According to ML-r2SCAN, a-SiO2/a-HfO2 (oxide layer: 75% W + 25% C) (remark: a learned potential made the glass; this method failed a lab check; the HfO2 is largely crystalline) has a threshold shift of -0.266 V.
According to ML-r2SCAN+rVV10, Rb2TlYF6 in P21/c has a hole mass of 2.11 m_e.
At the ML-r2SCAN level, a-Si0.53La0.34Sr0.13O1.28N0.28 (remark: a learned potential made the glass) shows a formation energy of -2.93 eV/atom.
At the ML-r2SCAN+rVV10 level, Ni3Au3Te8 in R-3m shows a plasma frequency of 3.22 eV.
At the ML-r2SCAN level, amorphous As80Al20 oxynitride with 40% N (remark: a learned potential made the glass) shows a formation energy of -1.42 eV/atom.
According to ML-r2SCAN with HSE06 band edges, NiBi2 on 4H-SiC(0001) (remark: this method failed a lab check) has an electron barrier of 1.35 eV.
At the ML-r2SCAN level, a V_O⁰ center in CaZnSi3O8 in P-1 (oxygen-rich environment) shows a formation energy of 5.19 eV.
At the ML-r2SCAN+rVV10 level, Sr2YScAs4 in P2/m shows a plasma frequency of 3.00 eV.
According to ML-r2SCAN with HSE06 band edges, the Mo2C/CdZnTe2 (001) interface (remark: this method failed a lab check) has an electron barrier of 0.77 eV.
At the ML-r2SCAN level, AuMo9 in P-3m1 shows a predicted band gap of 0.00 eV.
According to ML-r2SCAN, V15B4P5O16 in P63mc has a shear modulus of 99 GPa.
According to ML-r2SCAN and r2SCAN+rVV10, C20H22Cl2CuN2O2 in P-1 has a static dielectric constant of 4.03.
At the ML-r2SCAN level, the (11-23) face of Lu2W3Cu in R-3m shows a surface energy of 2.21 J/m².
At the ML-r2SCAN level, Hf4Mn4Co7Ru in P63/mmc shows a plasma frequency of 2.12 eV.
According to ML-r2SCAN, EuPS3 in P21/c has a shear modulus of 19.1 GPa.
At the ML-r2SCAN level, YPt5 in Immm (remark: without LO-TO splitting) shows a highest zone-center phonon frequency of 237 cm⁻¹.
According to ML-r2SCAN, Y2TiCo2SiN3 in Pnma has a plasma frequency of 2.03 eV.
At the ML-r2SCANh level, MnGaPb14O32 in P-6 shows a predicted band gap of 0.78 eV.
According to ML-HSE06, a Cl_O center in CsNbB2O6 in Pmn21 (remark: further charges may be stable) has a transition level above valence band (+1/0) of 3.85 eV.
According to an ML model of a dielectric-dependent hybrid + SOC, the PbZr0.25Ge0.75O3/LaAl0.75Y0.25O3 heterojunction, coherently strained to (001)-oriented NdScO3 (remark: this method failed a lab check) has an electron barrier from the first layer into the second of 2.40 eV.
According to ML-HSE06, a H_Se center in LaAlAg2Bi8Se16 in Cm (remark: further charges may be stable) has a transition level above valence band (+1/0) of 1.00 eV.
According to ML-r2SCAN+rVV10 with HSE06 band edges, the hexagonal Ti (10-10)/trigonal AlPO4 (10-10) contact (remark: this method failed a lab check) has an electron barrier of 1.02 eV.
At the ML-r2SCAN+rVV10 with HSE06 band edges level, the rhombohedral Y2C (0001)/orthorhombic RuAs2 (101) contact, lattice match 2 (remark: this method failed a lab check) shows an electron barrier of 0.49 eV.
According to ML-r2SCAN+rVV10, cubic PtAl (100) deposited on tetragonal MgSb2O6 (101) (remark: this method failed a lab check) has a work of separation of 2.19 J/m².
According to ML-r2SCAN, amorphous Si62Sc23Y15 oxynitride with 37% N (remark: a learned potential made the glass) has a formation energy of -2.48 eV/atom.
According to ML-r2SCAN, NaYP2O7 in P21 (at 300 K) has an isotopically pure lattice thermal conductivity of 0.98 W/(m K).
At the ML-r2SCAN+rVV10 with HSE06 band edges level, the tetragonal RuO2 (101)/cubic CaTe (100) contact (remark: this method failed a lab check) shows an electron barrier of 1.71 eV.
According to ML-HSE06, a Se_Ga center in Ga2Se3 in Cmc21 (remark: further charges may be stable) has a transition level above valence band (+1/0) of 0.55 eV.
At the ML-r2SCAN+rVV10 level, Fm-3m Li2S(110) on Pm-3m LaMg(110) (remark: this method failed a lab check) shows a work of separation of 1.13 J/m².
According to ML-r2SCAN+rVV10, single-layer SnSe2 contacted by Bi (01-12) has a unrelaxed work of separation of 0.41 J/m².
At the ML-HSE06 level, Ag3SnGe3SiP6 in P1 shows a predicted band gap of 0.75 eV.
At the ML-DD-RSH-CAM level, Al on Zn's site in Zn2SiO4 in Pnma (remark: further charges may be stable) shows a transition level above valence band (+1/0) of 6.80 eV.